At the ML-HSE06 level, the (10-1) surface of KAcCuO3 (space group C2/m, monoclinic) (from the bulk band edges) shows an ionization potential (IP) of 4.6 eV.
According to ML-r2SCAN+rVV10, the (11-20) surface of In2GaSiSe4 (space group R3m, rhombohedral) (from the bulk band edges) has an ionization potential (IP) of 5.0 eV.
According to ML-HSE06, the (100) surface of CaTi(MnO4)2 (space group C2/c) (from the bulk band edges) has an ionization potential (IP) of 6.3 eV.
At the ML-HSE06 level, the (2-1-11) surface of CaSnSO6 (space group P-31c, trigonal) (from the bulk band edges) shows an ionization potential (IP) of 8.6 eV.
According to ML-r2SCAN+U, the (010) surface of Cu2FeAlO4 (space group P2/c, monoclinic) (from the bulk band edges) has an ionization potential (IP) of 5.1 eV.
At the ML-HSE06 level, the (11-20) surface of Lu6WO12 (space group R-3) (from the bulk band edges) shows an ionization potential (IP) of 5.1 eV.
At the ML-r2SCAN level, the (10-1) surface of CdSe2O5 (space group C2/c, monoclinic) (from the bulk band edges) shows an ionization potential (IP) of 6.6 eV.
At the ML-r2SCAN level, the (20-1) surface of Al2CuO2(PO4) (space group C2/m, monoclinic) (from the bulk band edges) shows an ionization potential (IP) of 6.2 eV.
At the ML-HSE06 level, the (11-1) surface of Na2Al2Sb3 (space group P2_1/c, monoclinic) (from the bulk band edges) shows an ionization potential (IP) of 4.2 eV.
At the ML-HSE06 level, the (110) surface of Nb2InCuAgF18 (space group I4/mmm, tetragonal) (from the bulk band edges) shows an ionization potential (IP) of 10.5 eV.
According to ML-HSE06, the (110) surface of Na2AgPaS4 (space group P2/m, monoclinic) (from the bulk band edges) has an ionization potential (IP) of 5.2 eV.
At the ML-r2SCAN level, the (100) surface of FePm2Te4 (space group C2/m, monoclinic) (from the bulk band edges) (remark: 4f levels left out) shows an ionization potential (IP) of 4.8 eV.
At the ML-HSE06 level, the (210) surface of Be2SiO4 (space group Pnma) (from the bulk band edges) shows an ionization potential (IP) of 9.4 eV.
At the ML-r2SCAN level, the (01-12) surface of Sr3La4O9 (space group R-3) (from the bulk band edges) shows an ionization potential (IP) of 4.1 eV.
At the ML-HSE06 level, the (10-1) surface of TcSbSe2F8 (space group P2_1/c, monoclinic) (from the bulk band edges) shows an ionization potential (IP) of 8.5 eV.
According to ML-r2SCAN+U, the (001) surface of BaGaP2O7 (space group P-1, triclinic) (from the bulk band edges) has an ionization potential (IP) of 6.5 eV.
At the ML-r2SCAN level, the (10-11) surface of Ba3(AlO3)2 (space group R-3c) (from the bulk band edges) shows an ionization potential (IP) of 4.1 eV.
At the ML-HSE06 level, the (11-20) surface of Ca14As8Ge3 (space group R-3, rhombohedral) (from the bulk band edges) shows an ionization potential (IP) of 3.2 eV.
According to ML-r2SCAN, the (100) surface of SrNdCoS3 (space group Pnma, orthorhombic) (from the bulk band edges) (remark: 4f levels left out) has an ionization potential (IP) of 4.2 eV.
According to ML-HSE06, the (012) surface of NaRhGeO4 (space group Pmmn, orthorhombic) (from the bulk band edges) has an ionization potential (IP) of 6.4 eV.
According to ML-r2SCAN, the (102) surface of Mg3BeSe4 (space group I-42m) (from the bulk band edges) has an ionization potential (IP) of 6.4 eV.
At the ML-HSE06 level, the (110) surface of Fr2MnF4 (space group P4/mmm, tetragonal) (from the bulk band edges) shows an ionization potential (IP) of 4.6 eV.
At the ML-r2SCAN+rVV10 level, the (20-1) surface of (H3O)2ZrF6 (space group C2/c, monoclinic) (from the bulk band edges) shows an ionization potential (IP) of 9.9 eV.
At the ML-HSE06 level, the (0001) surface of BaHf4(AsO4)6 (space group R-3, rhombohedral) (from the bulk band edges) shows an ionization potential (IP) of 9.0 eV.